Calculated results with some random noise added

| crystal | symmetry | system | functional | remark | result |
|---|---|---|---|---|---|
| α-Al2O3 | - | hafnium substitutional on aluminum adjacent to an oxygen self-interstitial (Hf(Al)–O(i)) | approximate DFT-HSE06 | the host may rearrange around Hf_Al–O_i(-2); the host may rearrange around Hf_Al–O_i(-3); at or just beyond a band edge in HSE06 | transition level above valence band (-2/-3) 8.53 eV |
| 4H-SiC | - | arsenic substitutional on silicon adjacent to a scandium substitutional on silicon (AsSi–ScSi) | approximate DFT-HSE06 | - | binding energy (positive if they attract) (As_Si(+1) + Sc_Si(-1) → As_Si–Sc_Si(0)) 0.51 eV |
| bixbyite Y2O3 | - | hafnium substitutional on yttrium adjacent to an oxygen vacancy defect (HfY–VO) | approximate DFT-HSE06 | - | binding energy (positive if they attract) (Hf_Y(-1) + v_O(-1) → Hf_Y–v_O(-2)) 0.09 eV |
| zinc-blende SiGe | F-43m | C on Si's site next to P on Ge's site, an ordered alloy | approximate DFT-HSE06 | C_Si–P_Ge(0) can rearrange into a lower defect; C_Si(0) can rearrange into a lower defect | binding energy (positive if they attract) (between neutral defects) -0.04 eV |